Surrogate-model predictions

## MnO$_2$(101)/BaI$_2$(001)
ML-r2SCAN+rVV10 results
work of separation: 0.59 J/m²

## Immm Rb2PtS2(011) on P42/mnm TiO2(100)
ML-r2SCAN+rVV10 results
work of separation: 0.52 J/m²

## Pa-3 CoS2(100) on Pnma Sb2S3(101)
ML-r2SCAN+rVV10 results
remark: this method failed a lab check: work of separation
work of separation: 0.39 J/m²

## SmRh(111)/Li$_3$P(10-10)
ML-r2SCAN+rVV10 results
remark: this method failed a lab check: work of separation
work of separation: 1.65 J/m²

## R-3m PdCoO2(01-12) on Pmc21 ScAlN2(010) [wurtzite (10-10)]
ML-r2SCAN+rVV10 results
remark: this method failed a lab check: work of separation
work of separation: 1.68 J/m²

## P41212 Ti5Si4(001) on Pm-3m FeRh(100)
ML-r2SCAN+rVV10 results
work of separation: 4.33 J/m²

## NiGe(001)/Cu(111)
ML-r2SCAN+rVV10 results
work of separation: 2.69 J/m²

## P21/c MoO2(10-1) on Pmmn Cu3Sn(100)
ML-r2SCAN+rVV10 results
work of separation: 1.13 J/m²

## PdCoO$_2$(01-15)/CoPt(101)
ML-r2SCAN+rVV10 results
work of separation: 2.12 J/m²

## Cu3Au(111) on NbB(010) (CrB structure)
ML-r2SCAN+rVV10 results
remark: this method has passed no lab check, and failed one on pairs that react
work of separation: 3.55 J/m²

## V(110)/CoGa$_3$(001)
ML-r2SCAN+rVV10 results
work of separation: 3.99 J/m²

## AgMg(110) on Si-ended RuSi(111) (caesium chloride structure)
ML-r2SCAN+rVV10 results
remark: this method has passed no lab check, and failed one on pairs that react
work of separation: 2.22 J/m²

## P63/mmc Ru(10-10) on Imma BaAg2(121)
ML-r2SCAN+rVV10 results
work of separation: 2.53 J/m²

## P63/mmc Zr3Al3C5(0001) on P4/mmm PdHg(101)
ML-r2SCAN+rVV10 results
work of separation: 2.7 J/m²

## ScSi(010)/PtSn(10-11)
ML-r2SCAN+rVV10 results
work of separation: 2.95 J/m²

## Pmmn Cu3Al(100) on Pm-3m ZrRu(110)
ML-r2SCAN+rVV10 results
work of separation: 3.8 J/m²

## P6/mmm YB2(10-11) on Pa-3 PdSb2(100)
ML-r2SCAN+rVV10 results
work of separation: 1.76 J/m²

## Pnma NiGe(001) on P63/m Nb3S4(11-20)
ML-r2SCAN+rVV10 results
work of separation: 1.46 J/m²

## Na(111)/Ti$_8$C$_5$(0001)
ML-r2SCAN+rVV10 results
work of separation: 1.34 J/m²

## WSi$_2$(001)/GeSe(001)
ML-r2SCAN+rVV10 results
remark: this method failed a lab check: work of separation
work of separation: 0.95 J/m²

## C2/m Ni3Sn4(100) on Fddd BaAu2P4(001)
ML-r2SCAN+rVV10 results
remark: this method failed a lab check: work of separation
work of separation: 2.21 J/m²

## P6/mmm MgB2(10-10) on Pmmn Ag3Sn(001)
ML-r2SCAN+rVV10 results
work of separation: 1.71 J/m²

## NiAl(110)/OsB$_2$(110) (ruthenium diboride type)
ML-r2SCAN+rVV10 results
remark: this method has passed no lab check, and failed one on pairs that react
work of separation: 3.46 J/m²

## HfSi(110)/Pt$_5$Se$_4$(001)
ML-r2SCAN+rVV10 results
work of separation: 1.95 J/m²